Values estimated by a neural network for real and hypothetical materials (not first-principles results)

When a H interstitial defect in fischesserite (Ag3AuSe2) is calculated with ML-HSE06 (remark: further charges may be stable), the donor level (+1/0) above Ev is 0.89 eV. When a vacancy on the B sublattice in lanthanum borate (space group No. 194) is calculated with ML-HSE06 (remark: further charges may be stable), the donor level (+1/0) above Ev is 1.62 eV. When V on As's site in BAs (space group F-43m) is calculated with ML-r²SCAN with HSE06 band edges (remark: further charges may be stable), the donor level (+1/0) above Ev is 0.16 eV. We ran ML-r²SCAN+rVV10 with HSE06 band edges on Al incorporated on the Zn sublattice in Se1 Te1 Zn2 (space group No. 115) (remark: further charges may be stable) and found that its donor level (+1/0) above Ev is 1.96 eV. We ran ML-HSE06 on Pb incorporated on the Tl sublattice in Cs2 Ge1 Rb1 S6 Si1 Tl1 (space group No. 1) (remark: further charges may be stable) and found that its donor level (+1/0) above Ev is 2.54 eV. We ran ML-DD-RSH-CAM on F incorporated on the Te sublattice in In1 Si1 Te3 (space group No. 12) (remark: further charges may be stable) and found that its donor level (+1/0) above Ev is 1.07 eV. When interstitial Sr in SrAgNb3O9 (space group Pma2) is calculated with ML-HSE06 (remark: further charges may be stable), the donor level (+1/0) above Ev is 3.11 eV. We ran ML-HSE06 on Hf incorporated on the Y sublattice in Au3 Sb4 Y3 (space group No. 220) (remark: further charges may be stable) and found that its donor level (+1/0) above Ev is 0.96 eV.